| crystal | space group | functional | ε_inf |
|---|---|---|---|
| BiH3 | P213 | ML-r2SCAN and r2SCAN+rVV10 | 5.78 |